non-crystalline Al–Te (92 at.% Al and 8 at.% Te, 2.470 g/cm3); ML-r2SCAN+rVV10 (remark: a learned potential made the glass); Young's modulus E: 97 GPa
non-crystalline Nb–Si (46 at.% Nb and 54 at.% Si, 2.481 g/cm3); ML-r2SCAN+rVV10 (remark: a learned potential made the glass); Young's modulus E: 180 GPa
a-Fe–Ni–B–P (69 at.% Fe, 14 at.% Ni, 10 at.% B and 7 at.% P); ML-r2SCAN meta-GGA (remark: a learned potential made the glass; the modulus is about 15% above a fully relaxed glass's); Young's modulus E: 149 GPa
non-crystalline Al–Fe–Ca–H (22 at.% Al, 13 at.% Fe, 6 at.% Ca and 59 at.% H, 2.214 g/cm3); ML-r2SCAN+rVV10 (remark: a learned potential made the glass); Young's modulus E: 123 GPa
non-crystalline Sc0.68Si0.32Ox; ML-r2SCAN+rVV10 (remark: a learned potential made the glass); Young's modulus E: 110 GPa
amorphous As36Ta29S17Se18; ML-r2SCAN+rVV10 (remark: a learned potential made the glass); Young's modulus E: 52.3 GPa
amorphous Hf51W49 oxide; ML-r2SCAN+rVV10 (remark: a learned potential made the glass); Young's modulus E: 65 GPa
amorphous Ge58As7Se20S15; ML-r2SCAN+rVV10 (remark: a learned potential made the glass); Young's modulus E: 45.3 GPa
non-crystalline B0.3Ge0.29Mg0.22Zn0.19Ox; ML-r2SCAN+rVV10 (remark: a learned potential made the glass); Young's modulus E: 76 GPa
amorphous Ge68Bi21Se11 oxide; ML-r2SCAN+rVV10 (remark: a learned potential made the glass); Young's modulus E: 45.2 GPa
non-crystalline Ge-P-O-N (cation ratio Ge:P = 87:13, N/(N+O) = 0.76); ML-r2SCAN+rVV10 (remark: a learned potential made the glass); Young's modulus E: 114 GPa
non-crystalline Ga–As–Te–Se (13 at.% Ga, 31 at.% As, 26 at.% Te and 30 at.% Se); ML-r2SCAN+rVV10 (remark: a learned potential made the glass); Young's modulus E: 21.8 GPa
amorphous Ni51B23Ti14Ge12 oxide; ML-r2SCAN+rVV10 (remark: a learned potential made the glass); Young's modulus E: 87 GPa
amorphous Zn56Al26Sn12Si6 oxide; ML-r2SCAN+rVV10 (remark: a learned potential made the glass); Young's modulus E: 109 GPa
amorphous La54Al40Ta6 oxide; ML-r2SCAN+rVV10 (remark: a learned potential made the glass); Young's modulus E: 91 GPa
a-Co–Ta–Fe (66 at.% Co, 20 at.% Ta and 14 at.% Fe); ML-r2SCAN meta-GGA (remark: a learned potential made the glass; the modulus is about 15% above a fully relaxed glass's); Young's modulus E: 169 GPa
non-crystalline Zn0.65Si0.27Al0.08Ox; ML-r2SCAN+rVV10 (remark: a learned potential made the glass); Young's modulus E: 86 GPa
non-crystalline W–Si–B–H (36 at.% W, 25 at.% Si, 23 at.% B and 16 at.% H, 1.845 g/cm3); ML-r2SCAN+rVV10 (remark: a learned potential made the glass); Young's modulus E: 146 GPa
non-crystalline Al0.67Si0.17Mg0.16Ox; ML-r2SCAN+rVV10 (remark: a learned potential made the glass); Young's modulus E: 131 GPa
non-crystalline Si–O (89 at.% Si and 11 at.% O, 1.810 g/cm3); ML-r2SCAN+rVV10 (remark: a learned potential made the glass); Young's modulus E: 71 GPa
non-crystalline SiAlGeOx (Si:Al:Ge = 82:12:6); ML-r2SCAN+rVV10 (remark: a learned potential made the glass); Young's modulus E: 68 GPa
non-crystalline Zr0.5Hf0.26Sc0.24Ox; ML-r2SCAN+rVV10 (remark: a learned potential made the glass); Young's modulus E: 142 GPa
amorphous W72Sn28 oxide; ML-r2SCAN+rVV10 (remark: a learned potential made the glass); Young's modulus E: 47.0 GPa
non-crystalline Y0.42Zr0.38Ge0.2Ox; ML-r2SCAN+rVV10 (remark: a learned potential made the glass); Young's modulus E: 117 GPa